# Estimates from a network trained on simulations

[ML-r2SCAN] intermetallic Sc4TiZn5 (P4/mmm): N(EF) = 0.65 per eV per atom